Panel (b): LaP$_{0.94}$B$_{0.06}$, room-temperature ML-estimated Debye temperature 250 kelvins.
Panel (b): PSbSe, room-temperature ML-estimated Debye temperature 150 kelvins.
Panel (b): Nb0.95Hf0.05, room-temperature ML-estimated Debye temperature 280 kelvins.
Panel (b): AsPt, room-temperature ML-estimated Debye temperature 210 kelvins.